Estimates for ideal, clean interfaces

- Pm-3m RuAl(110) on P42/mnm CoGa3(001): ML-r2SCAN+rVV10 ideal work of separation 3.38 J m⁻²
- AuSn(10-11) on top of platinum(110): ML-r2SCAN+rVV10 ideal work of separation 3.2 J m⁻²